A fitted model's guesses:

Within ML-r²SCAN, ZrIrZn (space group Pnma, orthorhombic) is found to have an interband part of Im ε(ω) at a photon energy of 1 eV of 35.1.